A machine-learned model estimated all of the following values to approximate the stated functional; they are not calculations or measurements. Some random noise has been added.

Within ML-r2SCAN+rVV10, the relaxed work of separation (impurity left on the energetically preferred surface) for an overlayer of W(110) on B-ended ScB2(11-21) (aluminium diboride structure) with C at a dose of 2.4e14 cm^-2 at the buried interface (remark: this method has passed no lab check, and failed one on pairs that react) comes to 4.51 J/m2.
If ML-r2SCAN is used for Re(0001) on MgWO4(-111) (wolframite structure) with 12.0 atoms of F per square nanometre between them (remark: not checked against measurements), the resulting relaxed work of adhesion is 0.35 J/m².
Next is a layer of Cr(110) on a substrate of GeO2(110) (rutile structure) with 4.2 Mg atoms per square nanometre sandwiched between them (remark: not checked against measurements), where ML-r2SCAN puts the work of separation after relaxation at 1.5 J/m2.
We report the ML-r2SCAN+rVV10 relaxed separation work (lower of the values for leaving the impurity on the film or on the substrate) for CoAl(110) on C54-type TiSi2(111) with 5.6 atoms of F per square nanometre where the two meet (remark: this method has passed no lab check, and failed one on pairs that react) as about 1.9 J/m².
With exchange and correlation described by ML-r2SCAN, the interfacial work of separation for the Au(001)/MoB2(10-14) (rhombohedral MoB2 structure) junction incorporating a sheet density of 4.3e14 Cl atoms per cm² (remark: not checked against measurements) is 0.32 J/m².
Note on an interface holding H at 9.3 atoms per nm² between Ga(010) and rock salt-type VN(110) (remark: this method has passed no lab check, and failed one on pairs that react): work of separation (relaxed separated slabs minus the joined interface, per unit area, with the impurity on its preferred side) with ML-r2SCAN+rVV10 is about 1.21 J/m2.
Based on ML-r2SCAN, the work of separation after relaxation for the Pd(111)/RuO2(110) (rutile structure) junction incorporating a sheet density of 1.1e15 S atoms per cm² (remark: not checked against measurements) is estimated at 0.48 J/m².
Q: What is the ML-r2SCAN relaxed separation work (lower of the values for leaving the impurity on the film or on the substrate) for Ti-ended 211 MAX-type Ti2AlC(0001) coated with Ca(111), with 13.5 atoms of H per square nanometre at the boundary (remark: not checked against measurements)? A: about 1.1 J/m².
The ML-r2SCAN functional places the work of separation (relaxed, with the impurity staying on whichever surface gives the lower energy) for Ru(0001) deposited over 8.6e14 atoms/cm² of C on ε-TaN-type TaN(11-20) (remark: not checked against measurements) at 2.1 J/m².
The ML-r2SCAN functional places the work of separation after relaxation for Ti(0001) on Al-ended 211 MAX-type Ti2AlC(0001) with F impurities at 1.1e15 cm⁻² between them (remark: not checked against measurements) at about 0.04 J/m2.
The work of separation (relaxed, with the impurity staying on whichever surface gives the lower energy) that ML-r2SCAN assigns to a layer of W(110) on a substrate of B-ended CuAl2-type Mo2B(001) with H impurities at 3.3e14 cm⁻² sandwiched between them (remark: not checked against measurements) is about 4.3 J/m2.
For SiO2(101) (α-cristobalite structure) coated with Ru(0001), with C at an areal density of 11.0 nm^-2 at the boundary (remark: not checked against measurements), the relaxed work of separation (cost per unit area of detaching the film, with the impurity on the more favourable face) at the ML-r2SCAN level of theory is about 0.1 J/m².
Here the relaxed work of separation (impurity left on the energetically preferred surface) for CoAl(110) deposited over B at a dose of 1.2e15 cm^-2 on Co-ended FeSi-type CoSi(111) (remark: not checked against measurements) is given by ML-r2SCAN as about 2.7 J/m².
The separation energy per unit area (after relaxation, impurity kept on the side that minimizes the energy) obtained with ML-r2SCAN+rVV10 for Nb(110) on scheelite-type LiYF4(101) with N at 6.6 atoms per nm² where the two meet (remark: this method failed a lab check: a work of adhesion's change between two substrates) is 1.04 J/m².
Q: What is the ML-r2SCAN+rVV10 interfacial work of separation for an overlayer of Ca(111) on N-ended ε-Fe2N-type Ta2N(11-21) with N at 1.62 monolayer coverage at the buried interface (remark: this method has passed no lab check, and failed one on pairs that react)? A: 1.17 J/m².
ML-r2SCAN predicts the relaxed separation work for TiN(001) bonded to VB(101) (CrB structure) with an amount of O equivalent to 0.06 ML in between (remark: not checked against measurements) to be about 2.4 J/m².
Property: work of separation (relaxed, with the impurity staying on whichever surface gives the lower energy); system: the Ir(001)/rutile-type IrO2(110) junction incorporating C impurities at 1.1e15 cm⁻² (remark: this method has passed no lab check, and failed one on pairs that react); ML-r2SCAN+rVV10 value: 2.87 J/m2.
